Calculated results with some random noise added

approximate HSE06 run on wurtzite AlN (P63mc), Li-on-Al substitution adjacent to one Hf atom in place of a host Al atom finished: binding energy (positive if they attract) (Hf_Al(+1) + Li_Al(-1) → Hf_Al–Li_Al(0)) = 1.29 eV
approximate hybrid DFT (HSE06) run on 4H-silicon carbide, vanadium-for-Si substitution neighboring a B-for-Si substitution finished: association energy (B_Si′ + vanadium_Si^× -> (B_Si–vanadium_Si)′, positive if bound) = 0.3 eV
approximate HSE06 run on baddeleyite (ZrO2), complex of a Mg_Zr substitution and substitutional N on the O sublattice finished: binding energy of the +2 complex = 3.25 eV
approximate HSE06 run on α-quartz SiO2, Al-on-Si substitution in the first coordination shell of the Al-on-Si substitution finished: binding energy with pair and constituents neutral = 0.64 eV
approximate HSE06 run on 2H-MoS2 (P63/mmc), Cl-on-S substitution in the first coordination shell of Nb on the Mo sublattice finished: binding energy (positive if they attract) (between neutral defects) = 1.42 eV
approximate HSE06 run on alpha-GaN, one P atom in place of a host N atom paired with one C atom in place of a host Ga atom at nearest-neighbour distance (remark: C_Ga–P_N(+5) may not be converged; C_Ga–P_N can rearrange into a lower defect) finished: defect-pair binding energy for C_Ga(+2) + P_N(+1) + 2 h⁺ → C_Ga–P_N(+5) = 2.89 eV
approximate HSE06 run on monoclinic HfO2, S_O-O_i pair finished: fixed-charge binding energy for S_O(0) + O_i(-2) → S_O–O_i(-2) = 0.26 eV
approximate HSE06 run on zinc-blende SiGe, Sn in place of one Ge atom paired with a missing Ge atom, an ordered alloy (remark: Sn_Ge–v_Ge(-2) can rearrange into a lower defect; Sn_Ge(0) can rearrange into a lower defect; v_Ge(-2) can rearrange into a lower defect) finished: binding energy (attraction positive) for Sn_Ge(0) + v_Ge(-2) → Sn_Ge–v_Ge(-2) = -0.18 eV
approximate HSE06 run on α-Al2O3, C on Al's site next to N on O's site (remark: C_Al–N_O(-4) has rearranged away from the named sites; C_Al–N_O(-4) may not be converged; the host may rearrange around C_Al–N_O(-4); the host may rearrange around C_Al(-3)) finished: fixed-charge binding energy (q = -4) = -0.14 eV
approximate HSE06 run on beta-Si3N4 (P63/m), C substituting for Si next to an O_i interstitial (remark: C_Si–O_i(0) can rearrange into a lower defect; C_Si–O_i can rearrange into a lower defect) finished: binding energy with pair and constituents neutral = 1.6 eV
approximate HSE06 run on Hf0.5Zr0.5O2 in hafnia's polar orthorhombic form, with Hf and Zr in alternate (001) planes, W_Hf substitutional defect paired with interstitial H at nearest-neighbour distance (remark: some electrons of W_Hf–H_i(-5) may be the host's own; W_Hf–H_i(-5) may not be converged; the host may rearrange around W_Hf–H_i(-5); some electrons of W_Hf(-4) may be the host's own) finished: binding energy (positive if they attract) (W_Hf(-4) + H_i(-1) → W_Hf–H_i(-5)) = 0.55 eV
approximate HSE06 run on diamond cubic Si (Fd-3m), F_i interstitial beside Sn replacing a Si atom finished: binding energy when E_F lies at the conduction band's bottom = -0.05 eV